Rough figures, taken from calculations and perturbed at random

monoclinic HfO2 [P21/c], F_O-In_Hf complex; approximate HSE06; E_bind (positive = bound) for F_O⁺¹ + In_Hf⁰ → (F_O–In_Hf)⁺¹: -0.21 eV